KSrZn2Te4(107) surface (I4mm) was studied in ML-r2SCAN+rVV10, where its surface energy equals 0.4 J/m2.
Within ML-DFT (r2SCAN), Pd2BiSe(10-10) surface (P-6m2) is found to have a surface energy of 0.6 J/m2.
Within ML-DFT (r2SCAN), ZrW2Re(010) surface (Immm) is found to have a surface energy of 3.1 J/m2.
Within ML-r2SCAN+rVV10, YReS3(11-2) surface (P2_1/c) is found to have a surface energy of 1.0 J/m2.
Within ML-DFT (r2SCAN), La2Mg3Sn5(130) surface (Ibam) is found to have a surface energy of 0.6 J/m2.
Within ML-DFT (r2SCAN), CaSnSb2S6(11-1) surface (C2/c) is found to have a surface energy of 0.2 J/m2.
SrPdO3(21-31) surface (R-3) was studied in ML-r2SCAN+U, where its surface energy equals 1.2 J/m2.
Within ML-r2SCAN+rVV10, LiMgAs(311) surface (F-43m) is found to have a surface energy of 0.9 J/m2.
ThRu2Al10(011) surface (Cmcm) was studied in ML-DFT (r2SCAN), where its surface energy equals 1.6 J/m2.
Ca3Zn2Pt3(130) surface (Cmcm) was studied in ML-DFT (r2SCAN), where its surface energy equals 0.9 J/m2.
Within ML-DFT (r2SCAN), the (0001) surface of Pt2Sb3 (R-3) is found to have a surface energy of 0.7 J/m2.
Within ML-r2SCAN+rVV10, SrTe5(10-10) surface (P6/mmm) is found to have a surface energy of 0.3 J/m2.